ML estimates for possibly hypothetical materials (not first-principles results):

ML-r²SCAN run on MgTb2SiN4 (P-1) finished: hole mass = 1.17 m_e
ML-r²SCAN run on Na2UTiO6 (P21/c) finished: hole mass = 2.42 m_e
ML-r2SCAN+rVV10 run on KOsBeH7 (P21) finished: hole mass = 10.0 m_e
ML-r2SCAN+U run on NaTl2MoF6 (Fm-3m) finished: hole mass = 11.3 m_e
ML-r2SCAN+U run on CuMnMgO4 (Imma) finished: hole mass = 2.67 m_e
ML-r²SCAN run on BaSbF5 (P21/m) finished: hole mass = 4.5 m_e
ML-r²SCAN run on Fr7Cs2Rb14Co7O15 (C2/m) finished: hole mass = 25.4 m_e
ML-r2SCAN+rVV10 run on NH4SCN (P21/c) finished: hole mass = 3.4 m_e
ML-r2SCAN+rVV10 run on Sr3Bi2Se2S4 (R-3m) finished: hole mass = 1.04 m_e
ML-r2SCAN+rVV10 run on KLuMgS3 (Cmcm) finished: hole mass = 1.14 m_e
ML-r²SCAN run on CdAl2SiN4 (Cmc21) finished: hole mass = 1.50 m_e
ML-r²SCAN run on strontium dialuminate (C2/c) finished: hole mass = 2.23 m_e